Machine-learning estimates, not calculations

ML-predicted HSE06 run on α-Al2O3, nearest-neighbour pair of Fe on the Al sublattice and C on the O sublattice finished: fixed-charge binding energy for C_O(0) + Fe_Al(0) → C_O–Fe_Al(0) = 1.19 eV
ML-estimated HSE06 run on wurtzite GaN, nearest-neighbour pair of P substituting for Ga and O on the N sublattice finished: binding energy with pair and constituents neutral = 0.97 eV
estimated HSE06 run on 4H-SiC (P63mc), interstitial Cr atom paired with a single As atom replacing Si at nearest-neighbour distance finished: equilibrium binding energy at the valence band's top = -1.05 eV
ML-estimated HSE06 run on ferroelectric orthorhombic HfO2, nearest-neighbour configuration of one Hf atom in an interstitial position and substitutional As on the O site finished: binding energy associated with As_O(+3) + Hf_i(+4) → As_O–Hf_i(+7) = -1.3 eV
ML-estimated HSE06 run on c-Si, interstitial Ni beside interstitial Cr finished: binding energy for Cr_i(+1) + Ni_i(0) → Cr_i–Ni_i(+1) = 0.22 eV
estimated HSE06 run on monoclinic ZrO2, Sn substituting for Zr paired with an O_i interstitial finished: pair binding energy for a Fermi level at the host's own trapped hole's level = -0.02 eV
ML-predicted HSE06 run on bixbyite In2O3, single Sn atom replacing In with the Sc-on-In substitution as its nearest neighbour finished: charge-conserving binding energy for Sc_In(0) + Sn_In(+1) → Sc_In–Sn_In(+1) = 0.03 eV